Values estimated by a neural network for real and hypothetical materials (not simulated directly).

1. a-SiMgON (32.5 at.% Si, 8.6 at.% Mg, 29.4 at.% O and 29.4 at.% N): ML-r2SCAN meta-GGA (remark: a learned potential made the glass) εs 7.7
2. a-Sn–Ga–Si–S (11 at.% Sn, 5 at.% Ga, 10 at.% Si and 74 at.% S): ML-r2SCAN meta-GGA (remark: a learned potential made the glass) εs 8.0
3. amorphous B96Ba4 oxide: ML-r2SCAN meta-GGA (remark: a learned potential made the glass) εs 4.16
4. amorphous In54Zn29Mg10Ga7 oxide: ML-r2SCAN meta-GGA (remark: a learned potential made the glass) εs 14.4
5. amorphous boron silicon potassium oxide (Si/(B+Si+K) = 0.38, K/(B+Si+K) = 0.09): ML-r2SCAN meta-GGA (remark: a learned potential made the glass) εs 4.22
6. amorphous hafnium tellurium lead oxide (Te/(Hf+Te+Pb) = 0.27, Pb/(Hf+Te+Pb) = 0.07): ML-r2SCAN meta-GGA (remark: a learned potential made the glass) εs 18.1
7. amorphous scandium zirconium oxide (Zr/(Sc+Zr) = 0.39): ML-r2SCAN meta-GGA (remark: a learned potential made the glass) εs 22.2
8. amorphous zirconium hafnium silicon oxide (Zr0.52Hf0.32Si0.16O2): ML-r2SCAN meta-GGA (remark: a learned potential made the glass) εs 18.2